{"compound": "Zn₅RuSb₃", "space_group": "P6₃/mcm", "system": "(101̄0)-oriented surface", "method": "ML-RPBE", "CO adsorption energy (RPBE) [eV]": -0.8}
{"compound": "Ca2AgPd", "space_group": "Amm2", "method": "ML-r²SCAN", "shear elastic modulus [GPa]": 21}